Values estimated by a neural network for materials that may not exist (not calculations):

Within ML-DFT (r2SCAN), the Co–Pt antisite pair in CoPt2Zn (Cmmm) (charge: 0) is found to have an energy to exchange two nearby atoms of 0.40 eV. Within ML-DFT (r2SCAN), the Ir–Zr antisite pair in ZrIr3 (Pm-3m) (charge: 0) is found to have an energy to exchange two nearby atoms of 3.43 eV. The Gd–Sr antisite pair in Sr2GdSe4 (Pbam) (charge: 0) was studied in ML-DFT (r2SCAN), where its energy to exchange two nearby atoms equals 0.51 eV. The W–Pu antisite pair in PuWN3 (R3c) (charge: 0) was studied in ML-DFT (r2SCAN), where its energy to exchange two nearby atoms equals 4.16 eV.